None of the values below was calculated or measured; each is a machine-learned estimate of what the named method would yield. Some random noise has been added.

The ML-HSE06 prediction for the pair binding energy (energy of the isolated neutral defects minus that of the neutral pair) of P at a site normally held by N and Bi substituting for N in adjacent positions in the BN (P63/mmc) lattice is 1.24 eV.
ML-HSE06 neutral binding energy (referenced to the two isolated neutral defects, positive if pairing is favoured) for a defect pair in bulk 2H-WSe2 with the C interstitial next to a single Ge atom replacing W: 1.6 eV.
With the ML-HSE06 functional, the neutral complex binding energy for the 1NN complex of one Mo atom in an interstitial position with substitutional Ta on the Y site in Y2O3 (Ia-3) works out to 1.0 eV.
In the case of the first-neighbour pair formed by P on the As sublattice and Se at a site normally held by As in AlAs, the defect-pair binding energy (all species neutral, positive for attraction) from ML-HSE06 is 0.4 eV.
The defect-pair binding energy obtained with ML-HSE06 for the B interstitial immediately neighbouring one H atom in an interstitial position in β-Ga2O3 (remark: all defects neutral) is 0.2 eV.
For Co substituting for Hf and Te at a site normally held by O in adjacent positions in the hafnon, HfSiO4 lattice, the ML-HSE06 pair binding energy (energy of the isolated neutral defects minus that of the neutral pair) is about 3.87 eV.
For the Ti interstitial paired with one Ag atom in an interstitial position at nearest-neighbour distance in HfZrO4 (remark: all defects neutral), we find the ML-HSE06 defect-defect binding energy to be about 0.2 eV.
The ML-HSE06 functional places the neutral-pair binding energy (positive when the pair is more stable than its separate neutral parts) for an interstitial Fe atom paired with Fe occupying one Zr site at nearest-neighbour distance in monoclinic ZrO2 at about 5.4 eV.
Q: What is the ML-HSE06 pair binding energy for Br on the N sublattice and an interstitial Ta atom side by side in cubic BN (remark: all defects neutral)? A: 0.40 eV.
As for the Ti interstitial directly beside a single Ru interstitial in In2O3, the pair binding energy (energy of the isolated neutral defects minus that of the neutral pair) with ML-HSE06 comes out at 0.76 eV.
As for interstitial F in the first coordination shell of the Be-on-Zr substitution in ZrSiO4 (I41/amd), the binding energy (cost of moving the two defects far apart, all species neutral) with ML-HSE06 comes out at about 2.24 eV.
For the defect binding energy (pair and separate parts all uncharged, positive means bound) for GaN (P63mc) in which the Ga vacancy has captured an interstitial Au atom, the ML-HSE06 value is 6.1 eV.
The entry for HfSiO4 in which a vacant Si site has captured interstitial Cl records the ML-HSE06 pair dissociation energy (energy needed to split the neutral pair into isolated neutral defects) as 7.2 eV.
